Surrogate-model predictions

ML-estimated HSE predicts that iron replacing silicon next to a vacancy on the nitrogen sublattice (Fe_Si–V_N) in beta-Si3N4 has an E_bind ((Fe_Si-V_N)^{+1} from Fe_Si^{0} + V_N^{+1}, > 0 is attractive) of 1.82 eV.
surrogate HSE gives manganese replacing hafnium next to an interstitial hydrogen atom (Mn_Hf–H_i) in baddeleyite-type HfO2 an E_bind (neutral defects, > 0 is attractive) of 4.25 eV.
surrogate HSE gives arsenic replacing silicon next to an interstitial potassium atom (As_Si–K_i) in 4H-SiC (P6_3mc, no. 186) an E_bind ((As_Si-K_i)^{+2} from As_Si^{+1} + K_i^{+1}, > 0 is attractive) of -0.44 eV.
ML-estimated HSE predicts that lithium replacing zirconium next to magnesium replacing zirconium (Li_Zr–Mg_Zr) in monoclinic ZrO2 has an E_bind ((Li_Zr-Mg_Zr)^{-3} from Li_Zr^{-1} + Mg_Zr^{-2}, > 0 is attractive) of 0.42 eV.
surrogate HSE gives lutetium at a substitutional site next to antimony at a substitutional site (Lu_Si–Sb_Si) in diamond cubic Si (Fd-3m, no. 227) an E_bind ((Lu_Si-Sb_Si)^{+2} from Lu_Si^{+1} + Sb_Si^{+1}, > 0 is attractive) of 0.12 eV.
ML-estimated HSE predicts that S on P's site next to interstitial Cu in zinc-blende InP (F-43m) has an E_bind (neutral defects, > 0 is attractive) of -0.28 eV.
surrogate HSE gives lithium replacing silicon next to tellurium replacing oxygen (Li_Si–Te_O) in quartz (SiO2) (P3_221, no. 154) an E_bind ((Li_Si-Te_O)^{-1} from Li_Si^{-1} + Te_O^{0}, > 0 is attractive) of 5.32 eV.
ML-predicted HSE gives silicon replacing nitrogen next to tin replacing gallium (Si_N–Sn_Ga) in wurtzite GaN (P6_3mc, no. 186) an E_bind ((Si_N-Sn_Ga)^{+4} from Si_N^{+3} + Sn_Ga^{+1}, > 0 is attractive) of -0.71 eV.
ML-HSE gives indium replacing gallium next to phosphorus replacing gallium (In_Ga–P_Ga) in cubic GaAs an E_bind ((In_Ga-P_Ga)^{+2} from In_Ga^{0} + P_Ga^{+2}, > 0 is attractive) of 0.05 eV.
ML-predicted HSE gives an interstitial cobalt atom next to an interstitial vanadium atom in hafnon (HfSiO4) an E_bind ((Co_i-vanadium_i)^{+4} from Co_i^{+2} + vanadium_i^{+2}, > 0 is attractive) of -1.09 eV.
surrogate HSE predicts that an interstitial nitrogen atom next to an interstitial nickel atom (N_i–Ni_i) in diamond (C) has an E_bind ((N_i-Ni_i)^{-1} from N_i^{-1} + Ni_i^{0}, > 0 is attractive) of 2.14 eV.
ML-predicted HSE gives a vacancy on the zirconium sublattice next to an oxygen interstitial (V_Zr–O_i) in zircon (ZrSiO4) an E_bind ((V_Zr-O_i)^{-3} from V_Zr^{-3} + O_i^{0}, > 0 is attractive) of 2.02 eV.
estimated HSE gives silver replacing hafnium next to titanium replacing hafnium (Ag_Hf–Ti_Hf) in monoclinic ordered Hf0.5Zr0.5O2 (Pc, no. 7) (alloy in an ordered configuration) an E_bind ((Ag_Hf-Ti_Hf)^{-5} from Ag_Hf^{-3} + Ti_Hf^{-2}, > 0 is attractive) of -0.71 eV.
ML-HSE gives an aluminum divacancy (V_Al–V_Al) in corundum (Al2O3) an E_bind ((V_Al-V_Al)^{-5} from V_Al^{-3} + V_Al^{-2}, > 0 is attractive) of -1.08 eV.
ML-HSE predicts that chlorine replacing nitrogen next to phosphorus replacing silicon (Cl_N–P_Si) in sinoite (Si2N2O) has an E_bind (neutral defects, > 0 is attractive) of 2.22 eV.
ML-HSE gives chlorine replacing sulfur next to yttrium replacing tungsten (Cl_S–Y_W) in 2H-WS2 an E_bind (Fermi level in the middle of the gap, > 0 is attractive) of 1.57 eV.
surrogate HSE gives calcium replacing indium next to sodium replacing indium (Ca_In–Na_In) in bixbyite In2O3 an E_bind ((Ca_In-Na_In)^{+1} from Ca_In^{0} + Na_In^{+1}, > 0 is attractive) of 1.31 eV.
ML-predicted HSE predicts that Bi on Ge's site next to interstitial O in diamond-cubic Ge (Fd-3m) has an E_bind (neutral defects, > 0 is attractive) of 0.01 eV.
ML-predicted HSE gives aluminum replacing gallium next to niobium replacing indium (Al_Ga–Nb_In) in monoclinic InGaZnO4 (P2/m, no. 10) (alloy in an ordered configuration) an E_bind (Fermi level in the middle of the gap, > 0 is attractive) of 0.04 eV.
ML-predicted HSE predicts that lanthanum replacing aluminum next to a vacancy on the nitrogen sublattice (La_Al–V_N) in wurtzite AlN has an E_bind (neutral defects, > 0 is attractive) of 1.79 eV.
surrogate HSE gives phosphorus replacing sulfur next to an interstitial manganese atom (P_S–Mn_i) in 2H-MoS2 an E_bind ((P_S-Mn_i)^{+1} from P_S^{-1} + Mn_i^{+2}, > 0 is attractive) of 1.17 eV.
ML-estimated HSE predicts that fluorine replacing oxygen next to tungsten replacing gallium (F_O–W_Ga) in beta-Ga2O3 has an E_bind ((F_O-W_Ga)^{+1} from F_O^{+1} + W_Ga^{0}, > 0 is attractive) of 0.08 eV.